Machine-learning estimates, not calculations

At the ML-predicted r²SCAN+rVV10 level, hexagonal lanthanum(0001) on hexagonal sodium phosphide (0001) (remark: this method failed a lab check: work of separation) shows a work of separation (WoS) of 0.88 J/m^2.